Surrogate-model predictions

According to estimated r2SCAN+rVV10, cubic NiAl(110)/orthorhombic PbBi2S4(001) (remark: this method failed a lab check: work of separation) has a work of separation of 1.46 J/m². According to estimated r2SCAN+rVV10, tetragonal RuO2(110)/orthorhombic AlGaN2(110) [wurtzite (10-10)] (remark: this method failed a lab check: work of separation) has a work of separation of 1.75 J/m².